crystal  method  remark  separation work [J m-2]
orthorhombic ZrPtGe (001) on zircon-type HfSiO4 (100)  ML-r2SCAN+rVV10  this method failed a lab check  1.40